Surrogate-model predictions for materials that may not exist (not simulated directly).

| formula | space group | theory | bulk modulus [GPa] |
|---|---|---|---|
| Zr3Ca8Sb4O24 | P63/m | ML-r2SCAN | 126 |